Estimates from a network trained on simulations for known or invented materials (not simulated directly).

According to ML-r2SCAN and HSE06, Sc4BeAl2NiSe13 in P1, No. 1 has an absolute value of the hydrostatic piezoelectric charge coefficient of 6.71 pC/N.
According to ML-r²SCAN, a-Al15B44Co41 (remark: a learned potential made the glass) has a bond length (mean) of 2.302 angstrom.
At the ML-r2SCAN + spin-orbit coupling level, LiCa2Y2AgTe4S2 in Cmcm shows a bandgap (r2SCAN, SOC included) of 0.95 eV.
At the ML-r2SCAN+rVV10 level, C14H24F3CoN4 in P21 shows an electron DOS effective mass of 20.3 m0.